Machine-learning estimates, not calculations

1. bulk 2H-MoS2, Re_Mo-N_i complex: ML-HSE06 (remark: shallow levels aren't counted) location of ε(+1/0) above the valence band edge 0.33 eV
2. monoclinic HfO2 (P21/c), Lu_Hf-N_i complex: surrogate HSE06 (remark: shallow levels aren't counted) (+2/+1) level measured from the valence band maximum 1.25 eV
3. alpha-Al2O3 (R-3c), Ni_i-O_i complex: ML-predicted HSE06 (remark: shallow levels aren't counted) 0/-1 ionization level above the VBM 4.17 eV
4. HfZrO4 (Pc), Na on Zr's site next to Sb on Zr's site, an ordered alloy: ML-HSE06 (remark: shallow levels aren't counted) position of the -2/-4 level above the VBM 4.35 eV